Machine-learning estimates, not calculations

Compound, Theory, Remark, Result
La(111) deposited on V2C(111), ML-estimated r²SCAN+rVV10, "this method has passed no lab check, and failed one on pairs that react", work of separation (WoS) 2.9 J/m2
I4/m Zr5Te4(110) on R-3m RbDyO2(0001), ML-estimated r²SCAN+rVV10, this method failed a lab check: work of separation, work of interfacial separation 0.23 J/m2
IrGe(001) [Pnma]/Ru(10-11) [P63/mmc], ML-estimated r²SCAN+rVV10, -, work of interfacial separation 3.95 J/m2
ScPt(110) [Pm-3m]/Cu15Si4(110) [I-43d], ML-estimated r²SCAN+rVV10, -, work of interfacial separation 3.07 J/m2
Ga(010) deposited on MoSi2(110), ML-estimated r²SCAN+rVV10, "this method has passed no lab check, and failed one on pairs that react", work of separation (WoS) 2.31 J/m2
Nb3B4(101) [Immm]/PtSi(101) [Pnma], ML-estimated r²SCAN+rVV10, -, work of interfacial separation 3.59 J/m2
Re(0001) deposited on Mo-terminated Mo2B(001), ML-estimated r²SCAN+rVV10, "this method has passed no lab check, and failed one on pairs that react", work of separation (WoS) 5.78 J/m2
Y(0001) deposited on MoB(110), ML-estimated r²SCAN+rVV10, "this method has passed no lab check, and failed one on pairs that react", work of separation (WoS) 3.45 J/m2